Surrogate-model predictions

At the ML-r2SCAN+rVV10 level, hexagonal HfB2(10-11)/tetragonal CuAlTe2(110) (remark: this method failed a lab check: work of separation) shows a work of separation of 1.5 J/m².
At the ML-r2SCAN+rVV10 level, orthorhombic Nb2B3(010)/orthorhombic NiSb2(101) shows a work of separation of 2.8 J/m².
According to ML-r2SCAN+rVV10, hexagonal LiPd(0001)/orthorhombic Mg2PN3(100) (remark: this method failed a lab check: work of separation) has a work of separation of 1.1 J/m².
At the ML-r2SCAN+rVV10 level, orthorhombic Sc2Se3(001)/cubic MgS(100) shows a work of separation of 0.5 J/m².
At the ML-r2SCAN+rVV10 level, hexagonal BaAg5(10-10)/rhombohedral Ti8C5(01-12) shows a work of separation of 2 J/m².
According to ML-r2SCAN+rVV10, hexagonal ThIr5(0001)/hexagonal PrBr3(10-10) (remark: this method failed a lab check: work of separation) has a work of separation of 0.8 J/m².
According to ML-r2SCAN+rVV10, hexagonal SrAg5(0001)/tetragonal Hf3Si2(110) has a work of separation of 2.8 J/m².
According to ML-r2SCAN+rVV10, hexagonal SrPd5(11-21)/orthorhombic Ti3B4(001) has a work of separation of 3.9 J/m².
According to ML-r2SCAN+rVV10, orthorhombic CrB(010)/tetragonal AgLaOS(001) (remark: this method failed a lab check: work of separation) has a work of separation of 2.3 J/m².
At the ML-r2SCAN+rVV10 level, cubic CsCl(110)/cubic CdS(110) shows a work of separation of 0.5 J/m².
At the ML-r2SCAN+rVV10 level, hexagonal Ti5Si3(10-10)/orthorhombic Cu2SnTe3(010) shows a work of separation of 2.1 J/m².
At the ML-r2SCAN+rVV10 level, tetragonal Nb3Si(100)/cubic Li(110) shows a work of separation of 1.9 J/m².
At the ML-r2SCAN+rVV10 level, orthorhombic IrGe(001)/hexagonal Lu(10-11) shows a work of separation of 4.2 J/m².
According to ML-r2SCAN+rVV10, tetragonal Ir3Si(110)/orthorhombic ZrSi2(021) has a work of separation of 5 J/m².
According to ML-r2SCAN+rVV10, cubic NdTe(100)/cubic PbTe(100) (remark: this method failed a lab check: work of separation) has a work of separation of 0.9 J/m².
At the ML-r2SCAN+rVV10 level, orthorhombic Cr3C2(100)/cubic LaPb3(100) shows a work of separation of 2.4 J/m².
At the ML-r2SCAN+rVV10 level, hexagonal Zr5Si3(10-10)/tetragonal MoO2(100) shows a work of separation of 3 J/m².
At the ML-r2SCAN+rVV10 level, tetragonal Sn(101)/cubic HfC(100) shows a work of separation of 1.6 J/m².
At the ML-r2SCAN+rVV10 level, cubic ScAuSn(110)/tetragonal TbVO4(100) shows a work of separation of 1.6 J/m².
At the ML-r2SCAN+rVV10 level, cubic KCl(100)/orthorhombic GaO2H(100) shows a work of separation of 0.4 J/m².
At the ML-r2SCAN+rVV10 level, cubic PbTiO3(100)/tetragonal LaSF(001) shows a work of separation of 1.1 J/m².
At the ML-r2SCAN+rVV10 level, I4/mcm Ta5Ge3(110) on Pm-3m YAg(110) shows a work of separation of 3 J/m².
At the ML-r2SCAN+rVV10 level, P63/mmc NbSe2(0001) on Cmcm SrSn(010) shows a work of separation of 1.2 J/m².
At the ML-r2SCAN+rVV10 level, P63/m Nb3Te4(10-10) on Fm-3m MgO(100) (remark: this method failed a lab check: work of separation) shows a work of separation of 0.6 J/m².